| Formula | Symmetry | Theory | Remark | Result |
|---|---|---|---|---|
| monoclinic lithium copper fluorosulfate | C2 | ML-r2SCAN | without LO-TO splitting | highest zone-center phonon frequency 1202 cm-1 |
| Ag(001) in contact with LiAlO₂(100) | - | ML-r2SCAN+rVV10 | this method failed a lab check | work of separation 0.50 J/m² |